ML estimates for materials that may not exist

| Formula | Symmetry | Case | Theory | Remark | Result |
|---|---|---|---|---|---|
| Sn2MgF9 | P-1 | Se substituting for F (SeF), in the growth limit that most favours this defect | ML-r2SCAN with HSE06 band edges | further charges may be stable | formation energy with Fermi level in mid gap 1.95 eV |
| Cd2HgSe3 | Cc | Al substituting for Hg (AlHg), in the growth limit that most favours this defect | ML-r2SCAN+rVV10 with HSE06 band edges | further charges may be stable | formation energy with Fermi level in mid gap -0.35 eV |
| Al2GaP3 | Cc | Ge substituting for Ga (GeGa) | an ML model of the study of a defect (r2SCAN, against HSE06's band edges) | further charges may be stable | defect's formation energy in mid-gap, under the growth that favours it 0.07 eV |
| Hf3Ba4O10 | Fmm2 | Mg in an interstitial position (Mg_{i}) | an ML model of the study of a defect (r2SCAN, against HSE06's band edges) | further charges may be stable | defect's formation energy in mid-gap, under the growth that favours it 0.34 eV |
| Nb3SBr7 | P3m1 | Se substituting for Br (SeBr), in the growth limit that most favours this defect | ML-r2SCAN+rVV10 with HSE06 band edges | further charges may be stable | formation energy with Fermi level in mid gap 0.49 eV |
| GaMnSi | I4mm | Al substituting for Si (AlSi), in the growth limit that most favours this defect | ML-r2SCAN with HSE06 band edges | further charges may be stable | formation energy with Fermi level in mid gap -0.02 eV |
| AlGaN2 | Pmc21 | Si substituting for Ga (SiGa), in the growth limit that most favours this defect | ML-r2SCAN with HSE06 band edges | further charges may be stable | formation energy with Fermi level in mid gap -0.43 eV |
| GaRbTe2 | I-42d | Sr substituting for Ga (SrGa) | an ML model of the study of a defect (r2SCAN+rVV10, against HSE06's band edges, with one trapped carrier's self-interaction removed) | further charges may be stable | defect's formation energy in mid-gap, under the growth that favours it 1.49 eV |
| BeZn3Se4 | P-43m | O substituting for Se (OSe), in the growth limit that most favours this defect | ML-r2SCAN with HSE06 band edges | further charges may be stable | formation energy with Fermi level in mid gap 2.95 eV |
| Zn4Te3Se | P-43m | Li on Zn's site, in the growth that favours it most | ML-r2SCAN+rVV10 with HSE06 band edges | further charges may be stable | formation energy with Fermi level in mid gap -0.07 eV |
| AlP | F-43m | interstitial H | an ML model of the study of a defect (r2SCAN, against HSE06's band edges) | further charges may be stable | defect's formation energy in mid-gap, under the growth that favours it 1.94 eV |
| MgSe2O6 | Cmcm | F on Se's site | an ML model of the study of a defect (r2SCAN, against HSE06's band edges, with one trapped carrier's self-interaction removed) | further charges may be stable | defect's formation energy in mid-gap, under the growth that favours it 3.32 eV |
| strontium telluride | Fm-3m | H in an interstitial position (H_{i}), in the growth limit that most favours this defect | ML-r2SCAN+rVV10 with HSE06 band edges | further charges may be stable | formation energy with Fermi level in mid gap 2.15 eV |
| Pt3K2S4 | Fmmm | P substituting for S (PS) | an ML model of the study of a defect (r2SCAN, against HSE06's band edges) | further charges may be stable | defect's formation energy in mid-gap, under the growth that favours it 1.14 eV |
| MgNi2O3 | P-3m1 | O interstitial (O_{i}) | an ML model of the study of a defect (r2SCAN, against HSE06's band edges) | further charges may be stable | defect's formation energy in mid-gap, under the growth that favours it 3.88 eV |
| silicon carbide | F-43m | H in an interstitial position (H_{i}), in the growth limit that most favours this defect | ML-r2SCAN with HSE06 band edges | further charges may be stable | formation energy with Fermi level in mid gap 2.38 eV |
| BaSi(PO4)2 | C2/m | interstitial H, in the growth that favours it most | ML-r2SCAN with HSE06 band edges | further charges may be stable | formation energy with Fermi level in mid gap 1.93 eV |
| CdKSb | P4/nmm | C substituting for Sb (CSb), in the growth limit that most favours this defect | ML-r2SCAN+rVV10 with HSE06 band edges | further charges may be stable | formation energy with Fermi level in mid gap 4.06 eV |
| HgCd2Se2S | Cmc21 | In on Cd's site, in the growth that favours it most | ML-r2SCAN+rVV10 with HSE06 band edges | further charges may be stable | formation energy with Fermi level in mid gap -0.35 eV |
| BeCu2SiS4 | Pmn21 | Cu on the Si site (CuSi), in the growth limit that most favours this defect | ML-r2SCAN with HSE06 band edges | further charges may be stable | formation energy with Fermi level in mid gap 0.77 eV |
| Cd2GeSiAs4 | I-4 | P substituting for Ge (PGe), in the growth limit that most favours this defect | ML-r2SCAN+rVV10 with HSE06 band edges | further charges may be stable | formation energy with Fermi level in mid gap 0.81 eV |
| strontium lutetium oxide | Pnma | N substituting for O (NO), in the growth limit that most favours this defect | ML-r2SCAN with HSE06 band edges | further charges may be stable | formation energy with Fermi level in mid gap 1.37 eV |
| HgBeS2 | Cm | S on the Hg site (SHg), in the growth limit that most favours this defect | ML-r2SCAN+rVV10 with HSE06 band edges | further charges may be stable | formation energy with Fermi level in mid gap 1.70 eV |
| AlTlGeS3 | P21/m | Sb substituting for S (SbS), in the growth limit that most favours this defect | ML-r2SCAN with HSE06 band edges | further charges may be stable | formation energy with Fermi level in mid gap 0.87 eV |
| Ge(TeO3)2 | P21/c | F on O's site, in the growth that favours it most | ML-r2SCAN with HSE06 band edges | further charges may be stable | formation energy with Fermi level in mid gap 0.69 eV |
| BiSbSe3 | Pnma | H in an interstitial position (H_{i}), in the growth limit that most favours this defect | ML-r2SCAN+rVV10 with HSE06 band edges | further charges may be stable | formation energy with Fermi level in mid gap 0.95 eV |
| Ca3GeO | Pm-3m | V on Ge's site, in the growth that favours it most | ML-r2SCAN with HSE06 band edges | further charges may be stable | formation energy with Fermi level in mid gap 1.89 eV |
| BeZn4Se5 | I-4m2 | F substituting for Se (FSe), in the growth limit that most favours this defect | ML-r2SCAN with HSE06 band edges | further charges may be stable | formation energy with Fermi level in mid gap 1.91 eV |
| CaFe2O4-type strontium yttrium oxide | - | Mg substituting for Y (MgY), in the growth limit that most favours this defect | ML-r2SCAN with HSE06 band edges | further charges may be stable | formation energy with Fermi level in mid gap 0.23 eV |
| CsAsSe2 | Pbca | N substituting for Se (NSe), in the growth limit that most favours this defect | ML-r2SCAN+rVV10 with HSE06 band edges | further charges may be stable | formation energy with Fermi level in mid gap 2.67 eV |
| Na2Li2Si2Ge3B3 | Pc | B vacancy, in the growth that favours it most | ML-r2SCAN with HSE06 band edges | further charges may be stable | formation energy with Fermi level in mid gap 1.89 eV |
| stannite copper cadmium germanium sulfide | - | vacant S site (VS), in the growth limit that most favours this defect | ML-r2SCAN with HSE06 band edges | further charges may be stable | formation energy with Fermi level in mid gap 1.39 eV |